Machine-learning estimates, not calculations

ML-hybrid DFT (HSE06) gives the complex formed by an Y-on-Ga substitution and a Sn-on-Ga substitution (YGa–SnGa) in gallium arsenide (GaAs) an E$_{bind}$ (isolated defects minus complex) for neutral defects of -0.01 eV.
ML-hybrid DFT (HSE06) predicts that Cl on C's site next to N on C's site in 3C-SiC [F-43m] has an E$_{bind}$ (isolated defects minus complex) for (Cl$_\text{C}$–N$_\text{C}$) (q = +3) formed from Cl$_\text{C}$ (q = +2) + N$_\text{C}$ (q = +1) of -0.78 eV.
ML-hybrid DFT (HSE06) predicts that the complex formed by interstitial Ni and a C-on-Al substitution (Ni$_\text{i}$–C$_\text{Al}$) in aluminum nitride (AlN) (remark: shallow levels aren't counted) has a transition level ε(3+/2+) measured from the VBM of 0.61 eV.
ML-hybrid DFT (HSE06) gives La on Al's site next to interstitial Ni in alpha-Al2O3 [R-3c] an E$_{bind}$ (isolated defects minus complex) for neutral defects of 0.34 eV.
ML-predicted hybrid DFT (HSE06) predicts that the complex formed by a P-on-O substitution and a F-on-O substitution (PO–FO) in polar orthorhombic hafnium oxide [Pca2$_1$, No. 29] has an E$_{bind}$ (isolated defects minus complex) for (F$_\text{O}$–P$_\text{O}$) (q = +6) formed from F$_\text{O}$ (q = +1) + P$_\text{O}$ (q = +5) of -0.57 eV.
ML-hybrid DFT (HSE06) predicts that the complex formed by interstitial Ga and interstitial F (Ga$_\text{i}$–F$_\text{i}$) in gallium nitride (GaN) has an E$_{bind}$ (isolated defects minus complex) for E$_F$ = E$_v$ + E$_g$/2 of 2.25 eV.
ML-estimated DFT (r2SCAN) gives Ca$_\text{i}$ migration in tetragonal zirconia (charge state +2) a migration barrier of 2.1 eV.
ML-hybrid DFT (HSE06) predicts that the complex formed by interstitial Li and a substitutional Se dopant (Li$_\text{i}$–Se$_\text{Si}$) in silicon (Si) has an E$_{bind}$ (isolated defects minus complex) for n-type limit, E$_F$ = E$_c$ of 0.54 eV.